Estimates, from a fitted model

# ML-estimated elastic constant C12 [GPa]; ML-estimated coefficient of thermal expansion [ppm/K]; ML-estimated average volume per atom [Å³]
PbMg0.82Nb0.18O3 is 90 10 12.6
Mn2.43Fe0.4465Pb0.0235Ca0.12Al1.98Si3O12 is 110 5.7 9.9
ZnAu2I2Cl6 is 10.6 27 29
Rb2AuBr2Cl3 is 9.3 44 31
W0.01Nb0.99 is 132 7.3 18.1
Nb0.5Al0.5 is 98 9 16.8
Fe0.01Au0.99 is 157 16 16.9
Sn0.4Ge0.6 is 37.1 6.3 27
PAu is 39.7 12 20
Cu0.93Au0.07 is 123 16 12.1
Ho2Ti5As6O28 is 59 5.9 12.8
RbTmTiO4 is 68 11 14.6
Dy3Co5O12 is 131 8 10.7
HfC0.7275S0.2425 is 106 7.8 13.6
ICo3 is 55 16 16.7
Fe0.1Pt0.9 is 197 10 14.8